1. C₁₂H₈N₄S (C2/c): ML-hybrid DFT (HSE06) estimated band-gap energy (incl. SOC) 3.06 eV